{"formula": "monoclinic AlCoMo2O8", "sg": "P2/c", "xc": "ML-HSE06", "predicted minimum direct band gap [eV]": 1.58}
{"formula": "orthorhombic Na2FeClO6", "sg": "Pmmm", "xc": "ML-HSE06", "predicted minimum direct band gap [eV]": 3.22}
{"formula": "rhombohedral FrLiRuF6", "sg": "R3", "xc": "ML-HSE06", "predicted minimum direct band gap [eV]": 2.46}
{"formula": "monoclinic YCo3O5", "sg": "P2_1/m", "xc": "ML-r2SCAN+U", "predicted minimum direct band gap [eV]": 1.19}
{"formula": "tetragonal Ca11(CN2)2N6", "sg": "P4_2/mnm", "xc": "ML-r2SCAN", "predicted minimum direct band gap [eV]": 1.21}
{"formula": "tetragonal Ca2BiF", "sg": "P4/nmm", "xc": "ML-HSE06", "predicted minimum direct band gap [eV]": 1.50}
{"formula": "Ni6As2O9", "sg": "P-31m", "xc": "ML-PBE0", "predicted minimum direct band gap [eV]": 3.63}
{"formula": "Rb2CaCl3F", "sg": "Immm", "xc": "ML-HSE06", "predicted minimum direct band gap [eV]": 6.65}